Estimates for ideal, clean interfaces

Within estimated r²SCAN+rVV10, C2/m TaAs2(10-1) on P4/nmm LiOH(001) (remark: this method failed a lab check: work of separation) is found to have a work of separation (WoS) of 0.28 J m-2.
Within estimated r²SCAN+rVV10, ZrW2(111) (Fd-3m) on top of Si(100) (Fd-3m) (remark: this method failed a lab check: work of separation) is found to have a work of separation (WoS) of 4.02 J m-2.
CaTi2O4(010) (Cmcm) on top of RbAlF4(100) (P4/mbm) was studied in estimated r²SCAN+rVV10 (remark: this method failed a lab check: work of separation), where its work of separation (WoS) equals 1 J m-2.
Ca4Bi2O(001) (I4/mmm) on top of Li2PdO2(001) (Immm) was studied in estimated r²SCAN+rVV10, where its work of separation (WoS) equals 0.71 J m-2.